Pr2Cu5Al5 in Pmmm, (001) surface by ML-r²SCAN -> workfunction 3.56 eV